{"formula": "orthorhombic K2TaNbTe4", "sg": "Pmmn", "xc": "ML-HSE06 hybrid DFT", "predicted least direct gap [eV]": 0.9}
{"formula": "Li2SrThF8", "sg": "P1", "xc": "ML-HSE06 hybrid DFT", "predicted least direct gap [eV]": 9.2}
{"formula": "MgRhF5", "sg": "C2/c", "xc": "ML-HSE06 hybrid DFT", "predicted least direct gap [eV]": 3.4}
{"formula": "Bi4Nb2O11", "sg": "P-1", "xc": "ML-HSE06 hybrid DFT", "predicted least direct gap [eV]": 3.7}